Within ML-DFT (r2SCAN), the (110) surface plane of SrTa2Sb2O9 (Fmm2, No. 42) (from the bulk band edges) is found to have an IP of 6.60 eV. The (001) surface plane of Fe4N2OF5 (Cmcm, No. 63) (from the bulk band edges) was studied in ML-hybrid DFT (HSE06), where its IP equals 6.52 eV. The (001) surface plane of AsO(PO4) (I41/amd, No. 141) (from the bulk band edges) was studied in ML-DFT (r2SCAN), where its IP equals 9.71 eV. The (0001) surface of SrO (P63/mmc) (from the bulk band edges) was studied in ML-r2SCAN+rVV10, where its IP equals 3.98 eV. Within ML-r2SCAN+U, the (120) surface plane of LaCrO3 (I4/m, No. 87) (from the bulk band edges) is found to have an IP of 4.95 eV. Within ML-DFT (r2SCAN), the (131) surface plane of NbVZnO6 (C2/m, No. 12) (from the bulk band edges) is found to have an IP of 7.89 eV. Within ML-DFT (r2SCAN), the (100) surface plane of La2MoO6 (P212121, No. 19) (from the bulk band edges) is found to have an IP of 5.99 eV. Within ML-hybrid DFT (HSE06), the (001) surface of CdSiAs2 (I-42d) (from the bulk band edges) is found to have an IP of 5.52 eV.